{"compound": "PrMn2GaP2S8", "space_group": "P-1, no. 2", "method": "ML-r2SCAN meta-GGA", "distance to the next valence band of its spin [eV]": 0.05}
{"compound": "CuMnTaO6", "space_group": "P42nm, no. 102", "method": "ML-r²SCAN+U", "distance to the next valence band of its spin [eV]": 0.06}
{"compound": "Na3Sr2MoO6", "space_group": "C2/m, no. 12", "method": "ML-r²SCAN+U", "distance to the next valence band of its spin [eV]": 1.69}
{"compound": "Ge18H18NiN8O16", "space_group": "P-1, no. 2", "method": "ML-r²SCAN+rVV10", "distance to the next valence band of its spin [eV]": 0.29}
{"compound": "BiMnPaO6", "space_group": "P-1, no. 2", "method": "ML-r²SCAN+U", "distance to the next valence band of its spin [eV]": 0.17}
{"compound": "Mn3Cr2Nb(FO4)6", "space_group": "P21/c, no. 14", "method": "ML-r²SCAN+U", "distance to the next valence band of its spin [eV]": 0.00}
{"compound": "MnRhTaO6", "space_group": "P42nm, no. 102", "method": "ML-r²SCAN+U", "distance to the next valence band of its spin [eV]": 0.00}
{"compound": "AlVTiO6", "space_group": "P42nm, no. 102", "method": "ML-r²SCAN+U", "distance to the next valence band of its spin [eV]": 0.22}